Within an ML model of a learned potential, amorphous Si30Sc28Ta24Al18 oxide is found to have a mass density (ρ) of 4.22 g cm⁻³.
a two-layer IrNiTe₄ slab was studied in ML-r²SCAN+rVV10 (remark: this method failed a lab check), where its ideal work of separation equals 0.747 J m⁻².
A (312)-oriented surface of La₇AsN₅ [No. 63] was studied in ML-DFT-r2SCAN, where its E_vac − EF equals 2.37 eV.
Cd₂Mg₂Sb₂AsP [No. 81] was studied in ML-r²SCAN+rVV10, where its me* equals 0.116 m_0.
Within ML-r²SCAN with HSE06's shift, Sn–As–Sb–Se glass (11 at.% Sn, 11 at.% As, 12 at.% Sb and 66 at.% Se) (remark: a learned potential made the glass; this method failed a lab check) is found to have an estimated Tauc band gap of 1.28 eV.
Cs7Rb6Sr2Mo2I22 [R-3m] was studied in ML-r²SCAN+rVV10, where its hole eff. mass equals 9.1 m_0.
Within ML-DFT-r2SCAN, NaLi16SbAs4Se4 [P21/c] is found to have an electronic part of the relative permittivity at the r²SCAN level of 5.94.
NaN₂H₆Br [No. 15] was studied in ML-r²SCAN+rVV10, where its estimated energy band gap equals 4.56 eV.
Within ML-r²SCAN+rVV10, SnSiSe₄ [No. 10] (at T = 300 K) is found to have a monoisotopic lattice thermal conductivity of 5.6 W m⁻¹ K⁻¹.
CsBr (110) grown on hexagonal MoTe₂ (0001) was studied in ML-r²SCAN+rVV10 (remark: this method failed a lab check), where its work of separation W_sep equals 0.24 J m⁻².
A silicon-on-arsenic substitution in AlCs₃As₂ [No. 14] was studied in ML-r²SCAN with HSE06 band edges (remark: further charges may be stable), where its (+/0) CTL above the VBM equals 0.16 eV.
Within ML-r²SCAN+rVV10, a two-layer Mg₂Al₂O₅ slab (remark: this method failed a lab check) is found to have an ideal work of separation of 0.388 J m⁻².
RbLuTe2 [I-42d] was studied in ML-DFT-PBEsol, where its formation energy equals -1.11 eV/atom.
single-layer SnO contacted by Mg (10-10) was studied in ML-r²SCAN+rVV10, where its rigid work of separation equals 0.37 J m⁻².
Cs₆O₅AsBr [No. 63] was studied in ML-DFT-HSE06, where its estimated energy band gap equals 3.52 eV.
amorphous Hf68Sc32 oxynitride with 12% N was studied in ML-r²SCAN+rVV10 (remark: a learned potential made the glass), where its per-atom formation energy equals -3.50 eV/atom.
Within ML-r²SCAN+rVV10, HfLuSiON glass (27.8 at.% Hf, 6.9 at.% Lu, 3.4 at.% Si, 40.2 at.% O and 21.7 at.% N) (remark: a learned potential made the glass) is found to have a mass density (ρ) of 9.30 g cm⁻³.
Ti₃O (0001) on top of cubic HfO₂ (111) was studied in ML-r²SCAN+rVV10 with HSE06 band edges (remark: this method failed a lab check), where its ΦBn equals 1.18 eV.
SiHfON glass (29.7 at.% Si, 9.9 at.% Hf, 23 at.% O and 37.5 at.% N) was studied in ML-r²SCAN with HSE06's shift (remark: a learned potential made the glass; this method failed a lab check), where its estimated Tauc band gap equals 3.97 eV.
Au (100) grown on BaMg₂Sb₂ (0001), fit 2 was studied in ML-r²SCAN+rVV10 (remark: this method failed a lab check), where its work of separation W_sep equals 1.57 J m⁻².
Within ML-r²SCAN on a learned potential's paths, aluminum diffusion via vacancies in Al₄Ta₃ [No. 176] (path: the easiest) is found to have a migration barrier of 0.62 eV.
HfSrSiON glass (30.8 at.% Hf, 6 at.% Sr, 3.2 at.% Si, 31.8 at.% O and 28.2 at.% N) was studied in ML-r²SCAN+rVV10 (remark: a learned potential made the glass), where its per-atom formation energy equals -2.66 eV/atom.
Within ML-HSE06 + spin-orbit coupling, the AlₓGa₁₋ₓAs (x = 0.8125)/InₓGa₁₋ₓP (x = 0.375) heterojunction, pseudomorphic on GaAs(001) (remark: this method failed a lab check) is found to have a band offset CBM(In₀.₃₇₅Ga₀.₆₂₅P) − CBM(Al₀.₈₁₂₅Ga₀.₁₈₇₅As) of 0.01 eV.
Ga–S glass (12 at.% Ga and 88 at.% S) was studied in ML-r²SCAN+rVV10 (remark: a learned potential made the glass), where its modulus of elasticity equals 13.9 GPa.
4H-SiC with an amorphous Be₀.₆Ga₀.₄O₁.₂ overlayer was studied in ML-r²SCAN with hybrid band edges (remark: a learned potential made the glass; this method failed a lab check), where its conduction band offset (Be₀.₆Ga₀.₄O₁.₂ relative to 4H-SiC) equals 0.27 eV.
Within ML-DFT-r2SCAN, a dilute Sr solute in Mn [P4132] is found to have an enthalpy of solution from the pure element of 3.00 eV.
single-layer α-In₂Se₃ (tetrahedral In down) contacted by Sb (01-12) was studied in ML-r²SCAN+rVV10, where its rigid work of separation equals 0.28 J m⁻².
Within ML-r²SCAN+U, a (10-10)-oriented surface of CrGaAg₂O₄ [No. 164] (from the bulk band edges) is found to have an ionization potential (IP) of 5.59 eV.
Sr (111) on top of B-terminated ScB₂ (0001) (aluminium diboride type) was studied in ML-r²SCAN+rVV10 (remark: this method failed a lab check), where its work of separation W_sep equals 3.33 J m⁻².
Within ML-DFT-r2SCAN, Sn₂K₂Si₂O₇ [No. 164] is found to have a high-frequency dielectric constant of 3.36.
Within ML-DFT-r2SCAN, Fe–Ge–As glass (43 at.% Fe, 27 at.% Ge and 30 at.% As) (remark: a learned potential made the glass) is found to have a low-frequency dielectric constant of 18.8.
Within ML-r²SCAN+rVV10, Cd (0001) on top of Si-terminated W₅Si₃ (110) (W5Si3 type) (remark: this method failed a lab check) is found to have a work of separation W_sep of 1.32 J m⁻².